Rough figures, taken from calculations and perturbed at random

Calculations on La on Zr's site next to Ti on Zr's site in monoclinic ZrO2 in P21/c with approximate hybrid DFT (HSE06) (remark: the host may rearrange around La_Zr–Ti_Zr(+1)) yield an E_b (positive if bound) for La_Zr^{×} + Ti_Zr^{•} → (La_Zr–Ti_Zr)^{•} of 0.66 eV. Calculations on the Ni-Bi pair (Ni_i–Bi_Si) in diamond cubic Si with approximate hybrid DFT (HSE06) yield an E_b (positive if bound) for E_F = E_v + E_g/2 of -0.52 eV. With approximate hybrid DFT (HSE06), we obtain for Hf on Al's site next to Hf on Al's site in wurtzite AlN in P63mc an E_b (positive if bound) for Hf_Al′ + Hf_Al′ → (Hf_Al–Hf_Al)′′ of 1.86 eV. With approximate hybrid DFT (HSE06), we obtain for the Si-C pair (Si_In–C_O) in bixbyite In2O3 in Ia-3, #206 (remark: C_O–Si_In(+3) has rearranged away from the named sites) an E_b (positive if bound) for neutral pair from neutral constituents of 1.18 eV. With approximate hybrid DFT (HSE06), we obtain for a vacancy of O next to a vacancy of Si in Si2N2O in Cmc21 (remark: v_Si can rearrange into a lower defect) an E_b (positive if bound) for V_O^{×} + V_Si′ → (V_O–V_Si)′ of 3.71 eV. Calculations on the N-N pair (N_O–N_O) in baddeleyite-type HfO2 with approximate hybrid DFT (HSE06) (remark: N_O–N_O(+6) may not be converged) yield an E_b (positive if bound) for N_O^{••} + N_O^{••••} → (N_O–N_O)^{••••••} of 1.98 eV. With approximate hybrid DFT (HSE06), we obtain for the Ga-In pair (Ga_i–In_Ga) in monoclinic Ga2O3 an E_b (positive if bound) for neutral pair from neutral constituents of 0.18 eV. With approximate hybrid DFT (HSE06), we obtain for N on O's site next to P on Ge's site in α-quartz GeO2 in P3121 an E_b (positive if bound) for N_O′ + P_Ge^{•} → (N_O–P_Ge)^{×} of 1.62 eV. With approximate hybrid DFT (HSE06), we obtain for the H-O pair (H_i–O_N) in B1 N1 in F-43m, #216 an E_b (positive if bound) for E_F = E_v + E_g/2 of 0.45 eV. Calculations on the vacancy-N pair (V_O–N_O) in cuprite Cu2O with approximate hybrid DFT (HSE06) yield an E_b (positive if bound) for neutral pair from neutral constituents of -0.1 eV. Calculations on the P-N pair (P_Si–N_O) in zircon-type HfSiO4 with approximate hybrid DFT (HSE06) (remark: N_O–P_Si(+6) may not be converged; the host may rearrange around N_O–P_Si(+6); N_O(+5) may not be converged; the host may rearrange around N_O(+5)) yield an E_b (positive if bound) for p-type limit, E_F = E_v of -1.84 eV. Calculations on the Cd-Ca pair (Cd_Ga–Ca_Ga) in wurtzite GaN with approximate hybrid DFT (HSE06) yield an E_b (positive if bound) for neutral pair from neutral constituents of -0.14 eV. Calculations on the vacancy-S pair (V_Ga–S_As) in zinc-blende GaAs in F-43m, #216 with approximate hybrid DFT (HSE06) (remark: v_Ga can rearrange into a lower defect) yield an E_b (positive if bound) for S_As^{•} + V_Ga′ → (S_As–V_Ga)^{×} of 1.03 eV. With approximate hybrid DFT (HSE06), we obtain for the Sn-S pair (Sn_C–S_C) in diamond (C) (remark: S_C–Sn_C(0) has rearranged away from the named sites; the host may rearrange around S_C–Sn_C(0); S_C–Sn_C(0) may not be converged) an E_b (positive if bound) for neutral pair from neutral constituents of 0.3 eV. With approximate hybrid DFT (HSE06), we obtain for the Sn-Be pair (Sn_In–Be_In) in cubic InP in F-43m, #216 an E_b (positive if bound) for Be_In′ + Sn_In^{•} → (Be_In–Sn_In)^{×} of 0.2 eV. Calculations on the Ti-Be pair (Ti_Si–Be_Si) in 4H-SiC in P6_3mc, #186 with approximate hybrid DFT (HSE06) yield an E_b (positive if bound) for Be_Si′′ + Ti_Si^{×} → (Be_Si–Ti_Si)′′ of 0.17 eV. Calculations on Al on Si's site next to N on O's site in ZrSiO4 in I41/amd with approximate hybrid DFT (HSE06) yield an E_b (positive if bound) for Al_Si′ + N_O^{×} → (Al_Si–N_O)′ of -0.49 eV. Calculations on the Zn-La pair (Zn_Al–La_Al) in alpha-Al2O3 with approximate hybrid DFT (HSE06) yield an E_b (positive if bound) for n-type limit, E_F = E_c of 0.33 eV. Calculations on S on O's site next to interstitial H in alpha-quartz SiO2 in P3221 with approximate hybrid DFT (HSE06) (remark: the host may rearrange around S_O–H_i(+2)) yield an E_b (positive if bound) for S_O^{•} + H_i^{•} → (S_O–H_i)^{••} of -0.95 eV. Calculations on the H-Re pair (H_i–Re_Mo) in molybdenite (MoS2) in P6_3/mmc, #194 with approximate hybrid DFT (HSE06) (remark: the donor level of Re_Mo is probably too deep) yield an E_b (positive if bound) for Re_Mo^{×} + H_i^{×} → (Re_Mo–H_i)^{×} of 0.49 eV. Calculations on the F-Si pair (F_i–Si_Ge) in diamond-cubic Ge in Fd-3m, #227 with approximate hybrid DFT (HSE06) yield an E_b (positive if bound) for Si_Ge^{×} + F_i′ → (Si_Ge–F_i)′ of 0.67 eV. With approximate hybrid DFT (HSE06), we obtain for Mg on Ti's site next to a vacancy of O in rutile TiO2 in P42/mnm (remark: sensitive to the host's soft mode) an E_b (positive if bound) for Mg_Ti′′ + V_O^{•} → (Mg_Ti–V_O)′ of 0.09 eV. With approximate hybrid DFT (HSE06), we obtain for the vacancy-Mg pair (V_N–Mg_Si) in beta-Si3N4 an E_b (positive if bound) for Mg_Si′′ + V_N^{×} → (Mg_Si–V_N)′′ of 1.81 eV. Calculations on Ta on W's site next to a vacancy of W in 2H-WS2 in P63/mmc with approximate hybrid DFT (HSE06) (remark: Ta_W–v_W(-3) may not be converged) yield an E_b (positive if bound) for Ta_W′ + V_W′′ → (Ta_W–V_W)′′′ of -0.48 eV.